Estimated by a model fitted to DFT

TlI(010)/InF₃(011̄2) junction | ML-r2SCAN+rVV10 | work of separation: 0.41 J/m²
BaMoO₃(100)/VB₂(101̄1) junction | ML-r2SCAN+rVV10 | work of separation: 2.1 J/m²
Pm-3m HoTl(110) on C2/m Y2Si2O7(110) | ML-r2SCAN+rVV10 (remark: this method failed a lab check: work of separation) | work of separation: 1.33 J/m²
Ni₃Sn₄(201̄)/Pt₂B(0001) junction | ML-r2SCAN+rVV10 | work of separation: 3.01 J/m²
TiC(100)/Rb₂PbCl₆(100) junction | ML-r2SCAN+rVV10 (remark: this method failed a lab check: work of separation) | work of separation: 0.25 J/m²
rock salt-type LiF(110) covered by Sb(0001) | ML-r2SCAN+rVV10 (remark: this method failed a lab check: a work of adhesion's change between two substrates) | work of separation: 0.23 J/m²
KErS₂(101̄4)/BiInO₃(110) junction | ML-r2SCAN+rVV10 | work of separation: 0.84 J/m²
C49-type ZrSi₂(001) covered by CuPd(110) | ML-r2SCAN+rVV10 (remark: this method has passed no lab check, and failed one on pairs that react) | work of separation: 3.51 J/m²
R-3m RbDyO2(0001) on F-43m NbRuSb(110) | ML-r2SCAN+rVV10 | work of separation: 0.37 J/m²
Pm-3m MgPd(110) on P-3m1 PtSe2(0001) | ML-r2SCAN+rVV10 | work of separation: 1.24 J/m²
LiCoO₂(0001)/InGaN₂(010) [wurtzite (10-10)] junction | ML-r2SCAN+rVV10 | work of separation: 1.46 J/m²
Y₂O₃(110)/Bi₄Si₃O₁₂(110) junction | ML-r2SCAN+rVV10 | work of separation: 1.54 J/m²
Au(110)/ThTe(110) junction | ML-r2SCAN+rVV10 | work of separation: 2.32 J/m²
P6/mmm MgB2(10-11) on Cmcm Pd3S(001) | ML-r2SCAN+rVV10 | work of separation: 2.68 J/m²
ThO₂(111)/Cu₂S(102) junction | ML-r2SCAN+rVV10 | work of separation: 0.89 J/m²
Fm-3m Ag(100) on I-42m Cu2CdSiTe4(001) | ML-r2SCAN+rVV10 (remark: this method failed a lab check: work of separation) | work of separation: 0.94 J/m²
AuSn(101̄1)/NbAs₂(001) junction | ML-r2SCAN+rVV10 | work of separation: 2.03 J/m²
Pm-3m FeRh(110) on Im-3m Ta(110) | ML-r2SCAN+rVV10 | work of separation: 4.46 J/m²
Im-3m Mo(100) on Pmn21 Cu3AsS4(110) | ML-r2SCAN+rVV10 (remark: this method failed a lab check: work of separation) | work of separation: 3.56 J/m²
tetragonal GeO₂(100)/monoclinic Al₂O₃(100) junction | ML-r2SCAN+rVV10 | work of separation: 0.61 J/m²
scheelite-type HfGeO₄(001) covered by Pd(001) | ML-r2SCAN+rVV10 (remark: this method failed a lab check: a work of adhesion's change between two substrates) | work of separation: 0.99 J/m²
RbDyO₂(101̄4)/YF₃(101) junction | ML-r2SCAN+rVV10 | work of separation: 0.92 J/m²
BiInO₃(010)/Ca₂SnO₄(010) junction | ML-r2SCAN+rVV10 | work of separation: 1.71 J/m²
Pm-3m ScPd3(100) on F-43m GaAs(100) | ML-r2SCAN+rVV10 (remark: this method failed a lab check: work of separation) | work of separation: 2.82 J/m²